Formula & Space group & Theory & Result \\
\hline
ScAgTeS & R-3m & ML-r2SCAN+rVV10 shifted to the HSE06 gap & estimated absorption onset relative to the band gap 0.509 eV \\
Mn2GaO4 & Imma & ML-r2SCAN+U and HSE06 & integrated intensity of the strongest infrared absorption band 1095 km/mol \\
Nb2TeO8 & Cm & ML-r2SCAN & band gap E_g neglecting spin-orbit coupling (r2SCAN) 2.67 eV \\
TlIn3S5 & C2/m & ML-r2SCAN+rVV10 & estimated E_g (with SOC) 2.10 eV \\
BaPt2Mn & P4/mmm & ML-r2SCAN & D(E_F) with spin-orbit interaction 0.339 per eV per atom \\
Mg2AuInSe4 & I-42m & ML-r2SCAN+rVV10 & energy separation ΔE to the next valence band 0.000 eV \\
AgIn(SeO3)2 & Pnma & ML-r2SCAN shifted to the HSE06 gap & Abbe number 34.0 \\
RbTe3O6F(01-12) & R-3 & ML-r2SCAN & estimated band gap at the surface 3.64 eV \\
Ag6Sn3Te2SeS6 & P21 & ML-r2SCAN+rVV10 & phonon contribution to the Helmholtz free energy (T = 200 K) -10.1 meV/atom \\
Y4Hf6P2IrN4 & R-3m & ML-r2SCAN+rVV10 & ρλ along the worst axis 67 ×10⁻¹⁶ Ω m² \\
Zr2PtZn & Amm2 & ML-r2SCAN & DFT+SOC formation energy -0.72 eV/atom \\
Y12Cu8Ni5S8N6 & Cmcm & ML-r2SCAN & Fermi-level spin polarization -29 % \\
CaCu2Au8 & C2/m & ML-r2SCAN & resistivity–mean free path product along the best axis 13.1 ×10⁻¹⁶ Ω m² \\
Cr23O25 & P-1 & ML-r2SCAN+U & 12 component of the elastic stiffness tensor in Voigt notation 93 GPa \\
ZrTiSn & P2_13 & ML-r2SCAN & bulk modulus of elasticity 109 GPa \\
Sc3RuSi3 & Pnma & ML-r2SCAN & Im ε_inter at ħω = 1 eV 28.9 \\